Estimated by a model fitted to DFT

[ML-estimated r2SCAN+rVV10] zirconium diboride (10-11) (P6/mmm)/zinc carbonate (10-14) (R-3c) (remark: this method failed a lab check: work of separation): work of interfacial separation = 1.13 J/m2
[ML-estimated r2SCAN+rVV10] P63/mmc Ti2AlC(0001) on P2/c ScNbO4(110) (remark: this method failed a lab check: work of separation): work of interfacial separation = 2.71 J/m2
[ML-estimated r2SCAN+rVV10] yttrium sesquicarbide (110) (I-43d)/germanium(110) (Fd-3m) (remark: this method failed a lab check: work of separation): work of interfacial separation = 2.46 J/m2
[ML-estimated r2SCAN+rVV10] interface between silver(111) and yttrium orthosilicate (001) (X2 oxyorthosilicate structure) (remark: this method failed a lab check: a work of adhesion's change between two substrates): work of separation (WoS) = 0.74 J/m2
[ML-estimated r2SCAN+rVV10] Pm-3m ScRh3(110) on Fm-3m YSe(100): work of interfacial separation = 2.68 J/m2
[ML-estimated r2SCAN+rVV10] LaCu2(10-10) (P6/mmm)/Cu3Sn(001) (Pmmn): work of interfacial separation = 2.33 J/m2
[ML-estimated r2SCAN+rVV10] NiAl(110) on AlN(11−20) (wurtzite structure) (remark: this method failed its lab check): work of separation (WoS) = 1.72 J/m2
[ML-estimated r2SCAN+rVV10] Fm-3m Co2MnSn(100) on P-42m AgIn5Se8(001) (remark: this method failed a lab check: work of separation): work of interfacial separation = 1.93 J/m2